Ag<sub>5</sub>Al<sub>2</sub>F<sub>12</sub> (C2/m) by ML-r2SCAN => lattice vibrational free energy at 200 K 25.9 meV per atom
CaLa<sub>2</sub>Ga<sub>4</sub>Fe<sub>8</sub>S<sub>9</sub> (P4mm) by ML-r2SCAN => lattice vibrational free energy at 200 K 15.7 meV per atom